Estimates, from a fitted model

For each compound: ML-estimated Young's modulus [gigapascals]; ML-estimated rigidity [GPa]; ML-estimated Debye temperature [K]
Zr2.54Ni2Sn0.46, 144 52 310
ErCoSb (F-43m), 134 52 280
Ti0.97In0.03, 119 45.9 400
Y2Ho4Ge6O21, 151 55 440
P5 Si3, 161 66 560
In1 N1 Ti1 Zr1 (P-3m1), 210 85 430
SiO1.98S0.02, 90 43.4 570
C3 Hf1 Mo1 Zr1 (Fm-3m), 433 180 620
Cu2Ga0.06Ge0.94Se3, 56 21.9 240
Cr3 O1 Sc1, 212 84 510
C1 Sn2 Te1, 49.3 19.1 170
C2 Ge1 Zr3, 282 116 560
Ti2 Zr1, 95 36.1 300
Ge1 N3 Ti4, 334 132 680
Zr0.6Ti1.4O4, 223 85 620
C4 Mn6 Rh1 Sb1, 190 76 430
Ti0.8Mo0.2C, 487 203 880
GdOsGe, 161 64 280
Ce3 Ni1, 34.3 12.7 140
Yb0.96Eu0.04, 23.8 10.0 120
C8 Si3 Ti11, 349 147 810
Hf1 Mo1 S1, 241 96 370
Al1 Dy1 Pt1, 105 37.9 230
Ti0.5Ta0.5C, 524 220 710